# Surrogate-model predictions

formula	symmetry	case	theory	ionization energy [eV]
AlZnPTe(112̄0) surface	R3m	from the bulk band edges	ML-DFT-HSE06	5.6